Surrogate-model predictions

## rhombohedral ZnTiO3(0001) with an orthorhombic CsS(010) overlayer
ML-predicted r2SCAN+rVV10 results
work per unit area to separate the interface into two free surfaces: 0.8 J m-2

## Cr(110) on B-ended YB2(0001) (aluminium diboride structure)
ML-predicted r2SCAN+rVV10 results
remark: this method has passed no lab check, and failed one on pairs that react
reversible work per unit area to separate the interface into two free surfaces: 6.2 J m-2

## triclinic Ca2V2O7(100) with an orthorhombic Ca2Sn(100) overlayer
ML-predicted r2SCAN+rVV10 results
work per unit area to separate the interface into two free surfaces: 1.4 J m-2

## Mo(110) on WSi2(110) (molybdenum disilicide structure)
ML-predicted r2SCAN+rVV10 results
remark: this method has passed no lab check, and failed one on pairs that react
reversible work per unit area to separate the interface into two free surfaces: 4.9 J m-2

## Pd(001) on a TaSi2(0001) substrate
ML-predicted r2SCAN+rVV10 results
remark: this method has passed no lab check, and failed one on pairs that react
reversible work per unit area to separate the interface into two free surfaces: 4.6 J m-2

## trigonal Sb2Te(0001) with a cubic LiZn(111) overlayer
ML-predicted r2SCAN+rVV10 results
work per unit area to separate the interface into two free surfaces: 1 J m-2

## cubic SrTl(111) with a MAX-phase Ti2GaN(0001) overlayer
ML-predicted r2SCAN+rVV10 results
work per unit area to separate the interface into two free surfaces: 2.6 J m-2

## rhombohedral ZnSnF6(01-12) with a C15 ScNi2(111) overlayer
ML-predicted r2SCAN+rVV10 results
remark: this method failed a lab check: work of separation
work per unit area to separate the interface into two free surfaces: 3.4 J m-2

## P63/mmc CuScO2(11-22) on P-4m2 Ga2AsP(100) [zincblende (110)]
ML-predicted r2SCAN+rVV10 results
work per unit area to separate the interface into two free surfaces: 1.2 J m-2

## rhombohedral BaTiF6(01-12) with a chalcopyrite CaGeN2(110) overlayer
ML-predicted r2SCAN+rVV10 results
work per unit area to separate the interface into two free surfaces: 0.8 J m-2

## orthorhombic AlInN2(100) [wurtzite (11-20)] with an orthorhombic CrB(111) overlayer
ML-predicted r2SCAN+rVV10 results
remark: this method failed a lab check: work of separation
work per unit area to separate the interface into two free surfaces: 2.4 J m-2

## hexagonal Ti5Si3(0001) with a tetragonal Mn2Au(110) overlayer
ML-predicted r2SCAN+rVV10 results
work per unit area to separate the interface into two free surfaces: 3 J m-2

## tetragonal GeO2(101) with a β′-NbRu(111) overlayer
ML-predicted r2SCAN+rVV10 results
remark: this method failed a lab check: work of separation
work per unit area to separate the interface into two free surfaces: 3.2 J m-2

## orthorhombic CsS(010) with a CsCl-type NdZn(100) overlayer
ML-predicted r2SCAN+rVV10 results
remark: this method failed a lab check: work of separation
work per unit area to separate the interface into two free surfaces: 1.3 J m-2

## orthorhombic RbO(001) with a cubic TiC(100) overlayer
ML-predicted r2SCAN+rVV10 results
remark: this method failed a lab check: work of separation
work per unit area to separate the interface into two free surfaces: 0.3 J m-2

## Fe(110) on a SnO2(100) substrate
ML-predicted r2SCAN+rVV10 results
remark: this method failed a lab check: a work of adhesion's change between two substrates
reversible work per unit area to separate the interface into two free surfaces: 3 J m-2

## I4/mmm VNi3(101) on P-3m1 La2O2S(0001)
ML-predicted r2SCAN+rVV10 results
remark: this method failed a lab check: work of separation
work per unit area to separate the interface into two free surfaces: 2.1 J m-2

## hexagonal ZnO(0001)A with a tetragonal VNi3(101) overlayer
ML-predicted r2SCAN+rVV10 results
remark: this method failed a lab check: work of separation
work per unit area to separate the interface into two free surfaces: 3.8 J m-2

## bcc Cs(100) with a tetragonal Ba2Nb5O9(001) overlayer
ML-predicted r2SCAN+rVV10 results
work per unit area to separate the interface into two free surfaces: 1.1 J m-2

## tetragonal Ca4As2O(001) with a cubic RuAl(110) overlayer
ML-predicted r2SCAN+rVV10 results
remark: this method failed a lab check: work of separation
work per unit area to separate the interface into two free surfaces: 1.4 J m-2

## tetragonal Mo3B2(201) with an orthorhombic YSi(010) overlayer
ML-predicted r2SCAN+rVV10 results
work per unit area to separate the interface into two free surfaces: 2.7 J m-2

## cubic MgPd(111) with a hexagonal Ru7B3(0001) overlayer
ML-predicted r2SCAN+rVV10 results
work per unit area to separate the interface into two free surfaces: 3.3 J m-2

## rock-salt InTe(100) with a hexagonal La10Si8O3(10-10) overlayer
ML-predicted r2SCAN+rVV10 results
work per unit area to separate the interface into two free surfaces: 1.3 J m-2

## cubic SrF2(110) with a rhombohedral CsICl2(12-32) overlayer
ML-predicted r2SCAN+rVV10 results
work per unit area to separate the interface into two free surfaces: 0.2 J m-2